{"formula": "TiIr3O8(001)", "sg": "#71", "xc": "ML-BEEF-vdW, on RPBE's structures", "E_ads of CO (BEEF-vdW) [eV]": -1.72}
{"formula": "Hf2N2Te(104)", "sg": "#137", "xc": "ML-DFT (r2SCAN)", "surface energy γ [J m⁻²]": 1.01}
{"formula": "Zn5O8", "sg": "P-1", "case": "at 300 K", "xc": "ML-r²SCAN+U", "lattice contribution to thermal conductivity in the isotopically pure limit [W/(m K)]": 4.9}
{"formula": "LaCuIn6", "sg": "#123", "xc": "ML-DFT (r2SCAN)", "free-carrier plasma frequency [eV]": 4.06}
{"formula": "AlRhZrO5", "sg": "#29", "xc": "ML-DFT (r2SCAN)", "shear elastic modulus [GPa]": 83}
{"formula": "Ba4Sn2F", "sg": "#139", "xc": "ML-DFT (r2SCAN)", "ΔEf [eV atom⁻¹]": -1.40}
{"formula": "PbSnO3/LaAl0.5In0.5O3 on PrScO3(001)", "xc": "an ML model of a dielectric-dependent hybrid+SOC", "remark": "this method failed a lab check", "band offset VBM(PbSnO3) − VBM(LaAl0.5In0.5O3) [eV]": 0.65}
{"formula": "Al0.625Ga0.375As0.0625Sb0.9375/In0.4375Ga0.5625As0.5Sb0.5 on GaP(001)", "xc": "ML-HSE06+SOC", "remark": "this method failed a lab check", "band offset CBM(In0.4375Ga0.5625As0.5Sb0.5) − CBM(Al0.625Ga0.375As0.0625Sb0.9375) [eV]": 0.02}